Task: estimate the ML model of a dielectric-dependent hybrid+SOC result for the KNbO3/PbHfO3 heterojunction, strained to K0.5Ag0.5TaO3 (001) (remark: this method failed a lab check).
Answer: CBO (PbHfO3 relative to KNbO3) 0.90 eV

Task: estimate the ML model of a dielectric-dependent hybrid+SOC result for the β-Ga2O3/β-Ga1.5In0.5O3 heterojunction, strained to β-Ga2O3 (−201) (remark: this method failed a lab check).
Answer: CBO (β-In0.5Ga1.5O3 relative to β-Ga2O3) -0.17 eV

Q: What does an ML model of a dielectric-dependent hybrid+SOC give for the Ba0.5Pb0.5Hf0.25Sn0.75O3/SrSn0.75Hf0.25O3 heterojunction, strained to PbTiO3 (001) (remark: this method failed a lab check)?
A: The CBO (SrHf0.25Sn0.75O3 relative to Ba0.5Pb0.5Hf0.25Sn0.75O3) is 0.59 eV.

Task: estimate the ML model of a dielectric-dependent hybrid+SOC result for the K0.5Na0.5Ta0.5Nb0.5O3/Sr0.5Pb0.5Hf0.25Ti0.75O3 heterojunction, strained to SrTiO3 (001) (remark: this method failed a lab check).
Answer: CBO (Sr0.5Pb0.5Hf0.25Ti0.75O3 relative to K0.5Na0.5Ta0.5Nb0.5O3) 0.25 eV

Q: What does an ML model of a dielectric-dependent hybrid+SOC give for the PbTi0.75Zr0.25O3/SrSn0.5Hf0.5O3 heterojunction, strained to KTaO3 (001) (remark: this method failed a lab check)?
A: The CBO (SrHf0.5Sn0.5O3 relative to PbZr0.25Ti0.75O3) is 2.84 eV.

Task: estimate the ML model of a dielectric-dependent hybrid+SOC result for Y0.5Bi0.5ScO3/Sr0.5Pb0.5TiO3 on LaYO3(001) (remark: this method failed a lab check).
Answer: CBO (Sr0.5Pb0.5TiO3 relative to Y0.5Bi0.5ScO3) -1.26 eV

Q: What does an ML model of a dielectric-dependent hybrid+SOC give for BaTiO3/Y0.5Bi0.5Ga0.75Lu0.25O3 on BiAl0.75Ga0.25O3(001) (remark: this method failed a lab check)?
A: The CBO (Y0.5Bi0.5Ga0.75Lu0.25O3 relative to BaTiO3) is 1.84 eV.

Task: estimate the ML model of a dielectric-dependent hybrid+SOC result for the BiSc0.5Al0.5O3/Sr0.5Ca0.5Zr0.5Hf0.5O3 heterojunction, strained to Ba0.5Pb0.5Hf0.75Sn0.25O3 (001) (remark: this method failed a lab check).
Answer: CBO (Sr0.5Ca0.5Zr0.5Hf0.5O3 relative to BiAl0.5Sc0.5O3) 1.93 eV